Estimates for ideal, clean interfaces

cubic TiIr$_{3}$(110)/hexagonal TaSi$_{2}$(10$\bar{1}$0); ML-predicted r²SCAN+rVV10; work of separation: 5.97 J m-2
LaScO$_{3}$(010) (orthorhombic perovskite structure) covered by Ni(111); ML-predicted r²SCAN+rVV10 (remark: this method failed a lab check: a work of adhesion's change between two substrates); work of separation: 1.44 J m-2
Fm-3m NdSe(100) on Fm-3m RbF(100); ML-predicted r²SCAN+rVV10 (remark: this method failed a lab check: work of separation); work of separation: 0.4 J m-2
R-3m SrCN2(11-20) on P42/mnm ZnSb2O6(101); ML-predicted r²SCAN+rVV10; work of separation: 0.93 J m-2
BaO(001) (rock salt structure) covered by Be(0001); ML-predicted r²SCAN+rVV10 (remark: this method failed a lab check: a work of adhesion's change between two substrates); work of separation: 0.72 J m-2
P6/mmm HfB2(11-20) on Pm-3m BaSnO3(100); ML-predicted r²SCAN+rVV10 (remark: this method failed a lab check: work of separation); work of separation: 2.78 J m-2
orthorhombic Ga(111)/hexagonal C(0001); ML-predicted r²SCAN+rVV10; work of separation: 0.37 J m-2
cubic ThO$_{2}$(111)/rhombohedral TlBiS$_{2}$(0001); ML-predicted r²SCAN+rVV10; work of separation: 0.33 J m-2